At the ML-r²SCAN level, TaIrGe2As2 (space group #99) shows a spectral reflectance R(λ) at 550 nm of 46 %.
At the ML-r²SCAN level, ZnRh6V5 (space group #71) shows a spectral reflectance R(λ) at 550 nm of 63 %.
According to ML-r²SCAN, Y4Pd15Ir (space group P4/mmm) has a spectral reflectance R(λ) at 550 nm of 49 %.
At the ML-r²SCAN level, AlZn3Cu4Sr2 (space group #115) shows a spectral reflectance R(λ) at 550 nm of 76 %.
According to ML-r²SCAN, YSiPAu6 (space group #12) has a spectral reflectance R(λ) at 550 nm of 55 %.
At the ML-r²SCAN level, Sr2MgZn3Sn4 (space group P-4m2) shows a spectral reflectance R(λ) at 550 nm of 53 %.
At the ML-r²SCAN level, Mg2Ti (space group #123) shows a spectral reflectance R(λ) at 550 nm of 69 %.
According to ML-r²SCAN, Pd2TaTe (space group P42/mmc) has a spectral reflectance R(λ) at 550 nm of 50 %.
According to ML-r²SCAN, Sc6Te2Ru (space group Pnma) has a spectral reflectance R(λ) at 550 nm of 43 %.
According to ML-r²SCAN, Ba2MgPd2 (space group Pmm2) has a spectral reflectance R(λ) at 550 nm of 46 %.
According to ML-r²SCAN, Te3Rh2Ir (space group #123) has a spectral reflectance R(λ) at 550 nm of 54 %.
At the ML-r²SCAN level, InNbHfC (space group #164) shows a spectral reflectance R(λ) at 550 nm of 48 %.
At the ML-r²SCAN level, YNi6In5 (space group Cmmm) shows a spectral reflectance R(λ) at 550 nm of 47 %.
At the ML-r²SCAN level, AlSc7 (space group #164) shows a spectral reflectance R(λ) at 550 nm of 52 %.
At the ML-r²SCAN level, Hf2ZrAg (space group P4/mmm) shows a spectral reflectance R(λ) at 550 nm of 61 %.
According to ML-r²SCAN, NiMg2ZnSn (space group #123) has a spectral reflectance R(λ) at 550 nm of 62 %.